Approximate values from a learned model for possibly hypothetical materials.

Ta<sub>5</sub>Si<sub>3</sub> contact to InAlAs<sub>2</sub>(001) / ML-r2SCAN / interfacial energy: 1.3 J/m^2
cubic TaC(100)/hexagonal AcBr<sub>3</sub>(10-11) stack / ML-r²SCAN+rVV10 with HSE06 band edges (remark: this method failed a lab check) / φ<sub>Bn</sub>: 1.1 eV
monoclinic KNdO<sub>2</sub> (space group #15), neutral vacancy on the O sublattice (V<sub>O</sub>), O-rich limit / ML-r2SCAN / defect formation energy: 6.8 eV
monoclinic MoS<sub>2</sub>At<sub>2</sub> (space group #12) / ML-r²SCAN+rVV10 / estimated band gap: 0.7 eV
tetragonal LiBO<sub>2</sub>, substitutional Br impurity at the O site (Br<sub>O</sub>), in the growth environment that most promotes this defect / ML-r²SCAN with HSE06 band edges (remark: further charges may be stable) / defect formation energy at mid-gap: 4.5 eV
orthorhombic RbKTeO<sub>4</sub> (space group #40) / ML-r²SCANh / estimated band gap: 4.6 eV
4H-SiC channel with an a-B<sub>0.8</sub>Zr<sub>0.2</sub>O<sub>0.36</sub>N<sub>0.83</sub> dielectric / ML-r²SCAN with hybrid band edges (remark: a learned potential made the glass; this method failed a lab check) / conduction-band edge of B<sub>0.8</sub>Zr<sub>0.2</sub>O<sub>0.36</sub>N<sub>0.83</sub> above that of 4H-SiC: 1.2 eV
Ni<sub>2</sub>Si contact to BeTe(110) / ML-r2SCAN / interfacial energy: 1.7 J/m^2
UFe2Ga2 (space group I4/mmm) / ML-r2SCAN / bulk modulus K: 101 GPa
orthorhombic Bi<sub>3</sub>PtSe(0 0 1) (space group #63) / ML-r²SCAN+rVV10 / work function: 4.2 eV
cubic NbCrRuGa (space group #216) / ML-r2SCAN / formation energy: -0.3 eV per atom
monoclinic Sr<sub>5</sub>ZnO<sub>6</sub> (space group #12), (Zn_Sr + Sr_Zn) defect complex, charge: 0 / ML-r2SCAN / energy required to interchange two atoms on nearby lattice sites: 1.1 eV
orthorhombic V<sub>3</sub>C (space group #20) / ML-r2SCAN / bare plasma frequency ω<sub>pl</sub>: 2.3 eV
1L HfS<sub>2</sub> in contact with As(01-12) / ML-r²SCAN+rVV10 / ideal work of separation (unrelaxed): 0.3 J/m^2
Ni30RhSi9 (space group I4/m), (211) surface / ML-RPBE / N adsorption energy (RPBE): -0.2 eV
PdSn<sub>3</sub> contact to Si(111) / ML-r2SCAN / interfacial energy: 0.6 J/m^2
orthorhombic In<sub>4</sub>Se<sub>3</sub> (space group #58) / ML-r²SCAN+rVV10 / G: 18 GPa
cubic NaCl(100)/C-type Gd<sub>2</sub>O<sub>3</sub>(110) junction / ML-r²SCAN+rVV10 (remark: this method failed a lab check) / ideal work of separation: 0.6 J/m^2
monolayer SnS2 on CoSi2(110) / ML-r²SCAN+rVV10 with HSE06 band edges (remark: this method failed a lab check) / φ<sub>Bn</sub>: 0.6 eV
hexagonal CrAl<sub>2</sub> (space group #180) / ML-r2SCAN / average linear thermal expansivity at T = 300 K: 14 10⁻⁶/K
amorphous Si66Na23B11 oxide / ML-r²SCAN+rVV10 (remark: a learned potential made the glass) / modulus of elasticity: 50 GPa
orthorhombic Hf<sub>2</sub>Sb<sub>6</sub>Ru (space group #58), neutral vacancy on the Sb sublattice (V<sub>Sb</sub>), Sb-rich limit / ML-r2SCAN / defect formation energy: 1.7 eV
orthorhombic ZnScAlO<sub>4</sub> (space group #63), vacancy on the O sublattice (V<sub>O</sub>), in the growth environment that most promotes this defect / ML-r²SCAN with HSE06 band edges (remark: further charges may be stable) / defect formation energy at mid-gap: 1.8 eV
orthorhombic Be<sub>2</sub>NbPN<sub>4</sub> (space group #31), Be self-interstitial (Be<sub>i</sub>) / an ML model of the study of a defect (r²SCAN, against HSE06's band edges) (remark: further charges may be stable) / E<sub>f</sub>(defect) at E<sub>F</sub> = (E<sub>V</sub> + E<sub>C</sub>)/2 for the most favorable chemical potentials: 2.7 eV